Machine-learning estimates, not calculations

Within ML-r2SCAN+rVV10, Fm-3m TaN(100) on Pnnm NiSb2(010) is found to have an ideal work of separation (W_sep) of 1.5 J/m^2. Within ML-r2SCAN+rVV10, the PtIn2 (111)/Mn2Au (001) interface is found to have an ideal work of separation (W_sep) of 2.21 J/m^2. Within ML-r2SCAN+rVV10, the ZrB12 (100)/Pd7Se2 (10-1) interface is found to have an ideal work of separation (W_sep) of 3.47 J/m^2. Within ML-r2SCAN+rVV10, the Cr2AlC (0001)/BaMg2Sb2 (0001) interface (remark: this method failed a lab check: work of separation) is found to have an ideal work of separation (W_sep) of 2.22 J/m^2. Within ML-r2SCAN+rVV10, Rh (111)/B-terminated VB2 (0001) (remark: this method has passed no lab check, and failed one on pairs that react) is found to have a separation work of 4.99 J/m^2. the LaZn5 (0001)/CdAs2 (100) interface was studied in ML-r2SCAN+rVV10 (remark: this method failed a lab check: work of separation), where its ideal work of separation (W_sep) equals 1.48 J/m^2. the LiZnP (110)/VFeSb (100) interface was studied in ML-r2SCAN+rVV10, where its ideal work of separation (W_sep) equals 1.59 J/m^2. Pm-3n V3Sn(100) on Im-3m Na(111) was studied in ML-r2SCAN+rVV10, where its ideal work of separation (W_sep) equals 1.2 J/m^2. Within ML-r2SCAN+rVV10, the ZnIn2Te4 (100)/PbS (100) interface is found to have an ideal work of separation (W_sep) of 0.25 J/m^2. Within ML-r2SCAN+rVV10, the LaPd3 (110)/FeNi3 (110) interface is found to have an ideal work of separation (W_sep) of 3.48 J/m^2. Within ML-r2SCAN+rVV10, the Rh (110)/Mg3Nb6O11 (11-20) interface (remark: this method failed a lab check: work of separation) is found to have an ideal work of separation (W_sep) of 2.58 J/m^2. the Pr2O2S (0001)/Bi2O2Te (101) interface was studied in ML-r2SCAN+rVV10, where its ideal work of separation (W_sep) equals 0.57 J/m^2. Within ML-r2SCAN+rVV10, the Cu3PSe4 (010)/PtS (112) interface is found to have an ideal work of separation (W_sep) of 0.87 J/m^2. Within ML-r2SCAN+rVV10, Pt3Sn (111)/YPO4 (100) (remark: this method failed a lab check: a work of adhesion's change between two substrates) is found to have a separation work of 0.73 J/m^2. Within ML-r2SCAN+rVV10, the Zr (10-10)/LaH2 (111) interface is found to have an ideal work of separation (W_sep) of 2.04 J/m^2. the La2O2Te (102)/BaH2 (100) interface was studied in ML-r2SCAN+rVV10, where its ideal work of separation (W_sep) equals 0.86 J/m^2.